ML-r2SCAN gives a Zn3Pt electrode on HfO2 (remark: a learned potential made the glass; this method failed a lab check) an effective workfunction Φ_eff of 3.86 eV.
ML-r2SCAN predicts that RhCu2Si (I-4) has an estimated electronic band gap of 0.00 eV.